ML estimates (not calculations).

SrCaPb [#62] was studied in ML-DFT (r2SCAN), where its static dielectric constant equals 24.5.
ZnGaAlTe3Se [P1] was studied in ML-r2SCAN and r2SCAN+rVV10, where its static dielectric constant equals 10.3.
ZnMg3S7·3H2O [#148] was studied in ML-r2SCAN+U+rVV10 and HSE06, where its static dielectric constant equals 6.37.
La3NiAlO7 [P63] was studied in ML-DFT (r2SCAN), where its static dielectric constant equals 19.0.
Al6Cd3Te5P3S3 [#1] was studied in ML-HSEsol, where its static dielectric constant equals 9.4.
YSc3As6S15 [P21/m] was studied in ML-r2SCAN and r2SCAN+rVV10, where its static dielectric constant equals 18.8.
Within ML-r2SCAN and r2SCAN+rVV10, Cs4Na9Tl3Se8 [P-1] is found to have a static dielectric constant of 10.1.
Li2ZnSnTe4 [Pc] was studied in ML-DFT (r2SCAN), where its static dielectric constant equals 9.2.
Within ML-DFT (r2SCAN), CeAl3Ag4Ge3Se14 [#12] is found to have a static dielectric constant of 10.9.
Sr3Mg2B10O20 [C2] was studied in ML-r2SCANh, where its static dielectric constant equals 6.7.
Within ML-DFT (r2SCAN), SnClF [#33] is found to have a static dielectric constant of 24.4.
CrO3 [#40] was studied in ML-DFT (r2SCAN), where its static dielectric constant equals 6.31.